Estimates from a network trained on simulations for materials that may not exist (not calculations):

Within ML-HSE06, AgBa₂O₆Po₂ (P2₁/c) is found to have an estimated VBM–CBM gap of 0.06 eV. Within ML-HSE06, Mo₃Na₄Se₈Te (P3m1) is found to have an estimated VBM–CBM gap of 1.29 eV.